# Properties predicted by machine learning for possibly hypothetical materials (not first-principles results)

When a neutral rhodium monovacancy (V_Rh) in SrRhPd2 (#62) (Rh-rich) is calculated with ML-r2SCAN, the formation energy before relaxation is 0.91 eV.
We ran ML-r2SCAN on a neutral zinc monovacancy (V_Zn) in Pd2HfZn (#225) (Zn-rich) and found that its formation energy before relaxation is 1.85 eV.
We ran ML-r2SCAN on a neutral antimony monovacancy (V_Sb) in La2PdSbO6 (#14) (Sb-rich) and found that its formation energy before relaxation is 8.1 eV.
When a neutral nickel monovacancy (V_Ni) in Ni3Sn2S2 (#166) (Ni-rich) is calculated with ML-r2SCAN, the formation energy before relaxation is 0.75 eV.